YRh3O6 in Pmmn
functional: ML-r2SCAN
compression modulus: 192 GPa

In0.625Al0.1875Ga0.1875As–In0.375Al0.625As0.4375Sb0.5625 heterointerface, coherently strained to (001)-oriented In0.75Al0.25P
functional: ML-HSE06+SOC
remark: this method failed a lab check
VBM of In0.625Al0.1875Ga0.1875As relative to In0.375Al0.625As0.4375Sb0.5625: -0.47 eV